Machine-learning estimates, not calculations

With surrogate HSE06, we obtain for a complex of substitutional Al on the Hf sublattice and Lu in place of one Hf atom in monoclinic HfO2 (remark: shallow levels aren't counted) a 0/-2 ionization level above the VBM of 1.43 eV.